Estimated by a model fitted to DFT

[ML-estimated HSE06] wurtzite ZnO [P63mc], complex of substitutional calcium on the zinc sublattice and tin substituting for zinc: association energy for Ca_Zn(0) + Sn_Zn(+2) → Ca_Zn–Sn_Zn(+2) = 0.08 eV